Estimated by a model fitted to DFT

Calculations on a defect pair of a W-for-Hf substitution and a W-for-Hf substitution in monoclinic hafnium oxide with ML-HSE06 yield a pairing energy ((W(Hf)-W(Hf))²⁺ from W(Hf)⁺ + W(Hf)⁺, isolated defects minus complex) of 0.09 eV.